Estimates for ideal, clean interfaces

Calculations on the AlB2(10-12)/SrTe(100) interface with surrogate r2SCAN+rVV10 (remark: this method failed a lab check: work of separation) yield a work of separation (WoS) of 0.69 J m⁻². With surrogate r2SCAN+rVV10, we obtain for the PdHg(111)/RbTmS2(0001) interface (remark: this method failed a lab check: work of separation) a work of separation (WoS) of 0.46 J m⁻².